Compound & Space group & Theory & Result \\
\hline
HfFe2B6W3 & R-3m, No. 166 & ML-r²SCAN & direction-averaged coefficient of linear thermal expansion (CLTE) at 300 K 5.9 ppm/K \\
VAlO4 & C2/m, No. 12 & ML-r2SCAN, quasi-harmonic to first order & mean linear thermal expansion coefficient at 300 K from r2SCAN 5.6 ppm/K \\
TaHf2C2Te & P6_3/mmc, No. 194 & ML-r²SCAN & direction-averaged coefficient of linear thermal expansion (CLTE) at 300 K 7.3 ppm/K \\
Nb3Co3P7 & Pnma & ML-r2SCAN, quasi-harmonic to first order & mean linear thermal expansion coefficient at 300 K from r2SCAN 8.2 ppm/K \\
WAg3Al3O9 & P1, No. 1 & ML-r2SCAN, quasi-harmonic to first order & mean linear thermal expansion coefficient at 300 K from r2SCAN 6.8 ppm/K \\
ZrPSe & P-4m2, No. 115 & ML-r2SCAN+rVV10 & direction-averaged coefficient of linear thermal expansion (CLTE) at 300 K 11.2 ppm/K \\
ZnMg2TeS2 & Cmc2_1, No. 36 & ML-r2SCAN, quasi-harmonic to first order & mean linear thermal expansion coefficient at 300 K from r2SCAN 6.6 ppm/K \\
YAgO2 & R-3m, No. 166 & ML-r²SCAN & direction-averaged coefficient of linear thermal expansion (CLTE) at 300 K 3.5 ppm/K \\
SnBe2O4 & Pnma, No. 62 & ML-r2SCAN, quasi-harmonic to first order & mean linear thermal expansion coefficient at 300 K from r2SCAN 4.9 ppm/K \\
Ir7Al4Ge6 & Im-3m, No. 229 & ML-r2SCAN, quasi-harmonic to first order & mean linear thermal expansion coefficient at 300 K from r2SCAN 9.0 ppm/K \\
Ru4SeS7 & R-3, No. 148 & ML-r2SCAN+rVV10 & direction-averaged coefficient of linear thermal expansion (CLTE) at 300 K 6.9 ppm/K \\
In2Pt2Mg & Pmmn, No. 59 & ML-r2SCAN, quasi-harmonic to first order & mean linear thermal expansion coefficient at 300 K from r2SCAN 13.0 ppm/K \\
Ca6Sr2P & Fm-3m, No. 225 & ML-r2SCAN+rVV10, quasi-harmonic to first order & mean linear thermal expansion coefficient at 300 K from r2SCAN 17.6 ppm/K \\
Chevrel-phase Mo3Te4 & - & ML-r²SCAN & direction-averaged coefficient of linear thermal expansion (CLTE) at 300 K 10.3 ppm/K \\
In3K3Cs6Sb2F26 & P3_121, No. 152 & ML-r2SCAN, quasi-harmonic to first order & mean linear thermal expansion coefficient at 300 K from r2SCAN 25.9 ppm/K \\
SrSi2 & P6/mmm, No. 191 & ML-r²SCAN & direction-averaged coefficient of linear thermal expansion (CLTE) at 300 K 20.1 ppm/K \\